* K2CdSnS4 (I-42m): ML-HSE06 with spin-orbit coupling where it matters, over all directions electron band mass 0.38 m₀